Note: every value here is a machine-learned estimate of the named method's result; none was calculated or measured. Some random noise has been added.

For the Cl interstitial attached to the vacancy-centred Ga3V cluster in Si (Fd-3m) (remark: all defects neutral), ML-predicted HSE06 gives the stepwise interstitial binding energy as 5.25 eV.
With exchange and correlation described by ML-predicted HSE06, the neutral binding energy (referenced to the two isolated neutral defects, positive if pairing is favoured) for a pair of adjacent defects in AlAs comprising Sb occupying one Al site and a single C atom replacing As is 2.2 eV.
The short answer is that the ML-predicted r2SCAN+rVV10 work of separation (relaxed separated slabs minus the joined interface, per unit area, with the impurity on its preferred side) for In(101) on Si2N2O(010) (sinoite structure) with S at 1.33 monolayer coverage between them (remark: this method failed its lab check) is 0.9 J/m².
For the Hf2Si/SiGe(001) heterointerface hosting a single N atom replacing Si (remark: an idealized interface), ML-predicted r2SCAN gives the segregation energy (best interface site versus semiconductor bulk, negative values favour pile-up) as about -4.2 eV.
With exchange and correlation described by ML-predicted r2SCAN, the segregation energy per dopant atom for an interstitial Na atom in the interfacial region of Pt7Cu/Si(110) (remark: an idealized interface) is about -1.58 eV.
The ML-predicted r2SCAN data give the impurity-modified work of separation for the Ir(001)/ruthenium diboride-type RuB2(110) junction incorporating B at 0.33 monolayer coverage (remark: not checked against measurements) as 3.5 J/m².
Applied to an interface holding 9.7e14 atoms/cm² of O between Au(111) and Ti-ended Ti2SC(0001) (211 MAX structure) (remark: not checked against measurements), ML-predicted r2SCAN gives the work of adhesion (energy per area to part the interface into relaxed surfaces, leaving the impurity where the energy is lower) as 0.08 J/m2.
The table lists the ML-predicted HSE06 binding energy (neutral pair relative to its separate neutral parts, positive if bound) for orthorhombic Si2N2O with an interstitial Mn atom sitting right next to interstitial B as about 4.2 eV.
Within ML-predicted HSE06, the defect-defect binding energy for Pd on the Ge sublattice immediately neighbouring the Sc interstitial in SiGe (remark: all defects neutral) comes to about 2.2 eV.
